ML-r²SCAN+rVV10 shifted to the HSE06 gap predicts that Al$_{3}$C$_{3}$Y (P6$_{3}$/mmc) has an Abbe number (ν$_{d}$) of 12.7.
ML-r²SCAN shifted to the HSE06 gap+SOC predicts that O$_{7}$PbSi$_{2}$Sn (C2) has an Abbe number (ν$_{d}$) of 31.6.
ML-r²SCAN+rVV10 shifted to the HSE06 gap gives K2GeSe3 (C2/m) an Abbe number (ν$_{d}$) of 10.4.
ML-r²SCAN+U shifted to the HSE06 gap gives Ba2As2O7 (P1) an Abbe number (ν$_{d}$) of 52.2.
ML-r²SCAN+rVV10 shifted to the HSE06 gap gives C$_{10}$H$_{10}$Sb$_{8}$Ni (P-1) an Abbe number (ν$_{d}$) of 7.3.
ML-r²SCAN+U shifted to the HSE06 gap predicts that Ba$_{2}$F$_{6}$RbV (R-3m) has an Abbe number (ν$_{d}$) of 63.
ML-r²SCAN+rVV10 shifted to the HSE06 gap gives C$_{6}$H$_{11}$N$_{3}$O$_{3}$ (P2$_{1}$) an Abbe number (ν$_{d}$) of 52.0.
ML-r²SCAN shifted to the HSE06 gap gives BaC$_{2}$N$_{2}$O$_{2}$ (R-3c) an Abbe number (ν$_{d}$) of 38.5.